Estimates, from a fitted model

For each compound: ML-estimated formation enthalpy [eV/at.]; ML-estimated point of fusion [K]; ML-estimated polycrystalline bulk modulus [GPa]
Ag3As | 0.03 915 86
lithium zinc telluride Li6Zn2Te5 | -0.97 1139 28.3
praseodymium cobalt sulfide PrCoS3 (space group Pm-3m, no. 221) | -1.43 1442 81
strontium nitride | -0.70 1527 61
Cr0.2Sc0.8Hg5O6 | -1.11 1108 83
cesium lithium zirconium nitride Cs3Li6Zr3N7 | -0.96 1224 54
sodium strontium tantalum oxide NaSrTa3O9 | -3.09 1964 134
Sb2Cu | -0.03 763 71
Si4PbO9 | -2.82 1432 73
EuSi3 | -0.44 1359 78
barium europium chloride Ba2EuCl6 | -2.86 1140 32.9
La3CN4 | -1.37 1817 104
zirconium phosphide Zr3P2 | -1.38 2349 142
AsSSc2 | -1.86 2313 95
gallium manganese oxide GaMnO3 | -2.14 1754 201
CsAuF4 | -1.88 638 17.7
Hf0.8Al2Fe0.2 | -0.42 1694 122
NaW3S3Cl13 | -0.97 475 12.3
Sr3P3N7 | -1.17 1686 111
rubidium strontium magnesium arsenide Rb9Sr2Mg4As7 | -0.75 1121 22.5
La-Ni compound LaNi | -0.27 1138 53
Tb-Mg compound Tb9Mg4 | -0.09 1144 41.0
Tb4S3As2 (space group C2/m) | -2.06 2052 66
NH4In(SO4)2 | -1.26 660 29.7
TlLi2S2 | -0.99 928 27.2
holmium cadmium oxide Ho2CdO4 | -3.17 2151 139
DyCr3SbAs3 | -0.56 1562 91
gadolinium holmium cobalt oxide Gd0.9Ho0.1CoO2.968 | -2.62 2033 190
CdHBrO (space group P6_3mc, no. 186) | -1.17 854 41.3
calcium arsenide Ca2As | -1.09 1824 48.7
yttrium silver rhodium fluoride YAg2RhF8 | -2.45 945 68
YbCo | -0.17 1186 70